Predictions of a model fitted to DFT for possibly hypothetical materials (not simulated directly)

ML-r²SCAN+rVV10 run on bilayer Ni2SbTe2 (remark: this method failed a lab check) finished: ideal work of separation = 0.423 J m-2
ML-r²SCAN+rVV10 run on bilayer of CaI2 (remark: this method failed a lab check) finished: ideal work of separation = 0.163 J m-2
ML-r²SCAN+rVV10 run on bilayer CaHI (remark: this method failed a lab check) finished: ideal work of separation = 0.229 J m-2
ML-r²SCAN+rVV10 run on bilayer of VRhTe4 (remark: this method failed a lab check) finished: ideal work of separation = 0.417 J m-2
ML-r²SCAN+rVV10 run on bilayer MgAl2Se4 (remark: this method failed a lab check) finished: ideal work of separation = 0.234 J m-2
ML-r²SCAN+rVV10 run on bilayer of RaCl2O4 (remark: this method failed a lab check) finished: ideal work of separation = 0.316 J m-2
ML-r²SCAN+rVV10 run on bilayer of ZnAs2O4 (remark: this method failed a lab check) finished: ideal work of separation = 0.353 J m-2
ML-r²SCAN+rVV10 run on bilayer of Al2Si4O11 (remark: this method failed a lab check) finished: ideal work of separation = 0.239 J m-2
ML-r²SCAN+rVV10 run on bilayer VO(OH)2 (remark: this method failed a lab check) finished: ideal work of separation = 0.933 J m-2
ML-r²SCAN+rVV10 run on bilayer GaGeTe (remark: this method failed a lab check) finished: ideal work of separation = 0.251 J m-2
ML-r²SCAN+rVV10 run on bilayer of Pt3Te4 (remark: this method failed a lab check) finished: ideal work of separation = 0.627 J m-2
ML-r²SCAN+rVV10 run on bilayer of WCu2Te4 (remark: this method failed a lab check) finished: ideal work of separation = 0.338 J m-2
ML-r²SCAN+rVV10 run on bilayer of LiC2O4(OH) (remark: this method failed a lab check) finished: ideal work of separation = 0.332 J m-2
ML-r²SCAN+rVV10 run on bilayer Pd3IrSe8 (remark: this method failed a lab check) finished: ideal work of separation = 0.512 J m-2
ML-r²SCAN+rVV10 run on bilayer of LiNbCl6 (remark: this method failed a lab check) finished: ideal work of separation = 0.215 J m-2
ML-r²SCAN+rVV10 run on bilayer CrPS3 (remark: this method failed a lab check) finished: ideal work of separation = 0.270 J m-2